Machine-learning estimates, not calculations

compound	functional	remark	work of separation [J/m²]
film of cubic Ir (110) on orthorhombic YGe (010)	ML-r2SCAN+rVV10	-	4.5
film of cubic CoAl (111) on tetragonal TaAs (103)	ML-r2SCAN+rVV10	-	3.5
Cu (001)/MgF2 (100) interface	ML-r2SCAN+rVV10	this method failed a lab check: a work of adhesion's change between two substrates	0.4
film of hexagonal WN (10-10) on α-Ti3AlC2 (0001)	ML-r2SCAN+rVV10	-	4.6
film of cubic Cu3Au (111) on cubic YH2 (111)	ML-r2SCAN+rVV10	-	2
film of orthorhombic Ag2SO4 (011) on orthorhombic Ag2SeO4 (011)	ML-r2SCAN+rVV10	-	1
Fm-3m Na2Se(111) on R-3m RbHoSe2(10-14)	ML-r2SCAN+rVV10	-	0.4
film of B2 HoMg (110) on cubic LaRu2 (110)	ML-r2SCAN+rVV10	-	3.1
film of orthorhombic ScSi (001) on fcc Pt (110)	ML-r2SCAN+rVV10	-	5
film of cubic LaPd3 (111) on AlB2-type ThNi2 (10-11)	ML-r2SCAN+rVV10	-	2.7
film of trigonal IrGe4 (10-11) on cubic BaS (100)	ML-r2SCAN+rVV10	this method failed a lab check: work of separation	0.7
I4/mmm ZrH2(112) on Pn-3m Ag2O(110)	ML-r2SCAN+rVV10	this method failed a lab check: work of separation	4